Approximate values: calculated results with some random noise added.

The approximate r2SCAN data give the transition level above valence band (+3/+2) for Al_Hf–N_O in monoclinic hafnium(IV) oxide as about 0.49 eV.
Note that the approximate r2SCAN lowest energy found relative to the nearest pair (charge 0, 4.64 Å apart) for C_O–Vac_O in c-diindium trioxide is about 1.5 eV.
System: Te in place of N at the interface of Al0.25Ga0.75N on GaN(0001) (2.85×10¹⁴ per cm²); functional: approximate r2SCAN; segregation energy (from the interior of Al0.25Ga0.75N): about -0.37 eV.
Modelling La_Zr–Mg_Zr in monoclinic zirconium(IV) oxide (remark: the host may rearrange around La_Zr–Mg_Zr(0)) with approximate PBE0, one finds that the binding energy (positive if they attract) (La_Zr(0) + Mg_Zr(0) → La_Zr–Mg_Zr(0)) is 1.42 eV.
Next is the AlxGa1−xN (x = 0.375)/AlxGa1−xN (x = 0.6875) interface (substrate: AlN(0001)), where approximate HSE06+SOC puts the electron barrier from the first layer into the second at about 0.65 eV.
The approximate HSE06 data give the transition level above valence band (+1/0) for Ge on C's site next to a vacancy of C in C (Fd-3m) as about 0.45 eV.
Result for Zn migration by the interstitial mechanism in SnO (P4/nmm, tetragonal, charge +2), approximate r2SCAN level, upper bound on the migration barrier (in all three dimensions): about 1.85 eV.
For the segregation energy from the bulk of Ga for Si in the film (site 1, with 2 Ge and 2 Si as neighbours) at a contact of amorphous Ti0.50(Si,Ge)0.50 on Si0.5Ge0.5, sample 11, approximate r2SCAN (Ansatz, on VASP's structure) yields about -0.6 eV.
The value we adopt for the approximate HSE06 transition level below conduction band (0/-1) of S_C–O_i in 4H-carborundum (remark: at or just beyond a band edge in HSE06) is 0.12 eV.
System: Be_C–S_C in diamond (carbon); functional: approximate HSE06; binding energy (positive if they attract) (between neutral defects): about 9.0 eV.
What does approximate HSE06 give for the binding energy (positive if they attract) (between neutral defects) of O on S's site next to W on Mo's site in 2H-MoS2 (P63/mmc)? 0.6 eV.
Applied to Au_Si–P_Si in diamond cubic elemental silicon, approximate HSE06 gives the binding energy (positive if they attract) (between neutral defects) as 1.51 eV.
The predicted migration barrier (within the (0 0 1) plane) for diffusion of interstitial ruthenium in hexagonal boron nitride (P6_3/mmc, charge state +1, unpaired electrons: 1) (remark: If the spin changes on the way, to 3 unpaired electrons, the barrier in r2SCAN could be as low as 1.15 eV; If the spin changes on the way, to 3 unpaired electrons, the barrier in HSE06 could be as low as 1.23 eV), using approximate HSE06, is 1.5 eV.
When diffusion of tungsten-site vanadium via tungsten vacancies in bcc wolfram (Im-3m) is treated with approximate r2SCAN, the activation energy of diffusion is about 5.5 eV.
Turning to N_C–P_C in diamond (carbon), the approximate HSE06 transition level below conduction band (+2/+1) amounts to 3.5 eV.
The approximate r2SCAN value of the lowest energy found relative to the nearest pair (charge -1, 5.67 Å apart) for In_Ga–Zn_Ga in cubic gallium monoarsenide is about -0.03 eV.
Within the approximate r2SCAN+rVV10 with HSE06 band edges approximation, the electron barrier for the monolayer WSe2/Sc(10-10) interface (remark: the sheet didn't stay whole; this method failed a lab check: a barrier's change between two contacts, against spectra) takes the value 1.1 eV.
